{"formula": "monoclinic K3Sm3Al6FeO19", "sg": "No. 14", "xc": "ML-DFT-r2SCAN", "modulus of rigidity (G) [GPa]": 54}
{"formula": "trigonal NaSc2Ti2Tc3As4", "sg": "No. 143", "xc": "ML-DFT-PBEsol", "modulus of rigidity (G) [GPa]": 54}
{"formula": "La3GeGa5O14", "sg": "P-1", "xc": "ML-DFT-r2SCAN", "modulus of rigidity (G) [GPa]": 45.4}
{"formula": "Ti16Co13", "sg": "I-43m", "xc": "ML-DFT-r2SCAN", "modulus of rigidity (G) [GPa]": 62}